Compound & Symmetry & Theory & Remark & Result \\
\hline
Pd₈PtSb₂ & Immm, no. 71 & ML-DFT-r2SCAN & - & estimated bandgap energy 0.0 eV \\
Ca₅(AsO₄)₃H & P6₃/m, no. 176 & ML-DFT-r2SCAN & - & ε_s 11 \\
RbDyS₂ & R3̄m, no. 166 & ML-DFT-HSE06 & 4f levels left out & estimated bandgap energy 3.2 eV \\
Fm-3m YSb(100) on Pna21 ZnSiN2(010), fit 2 & - & ML-r2SCAN+rVV10 with HSE06 band edges & this method failed a lab check & φ_Bn 2.1 eV \\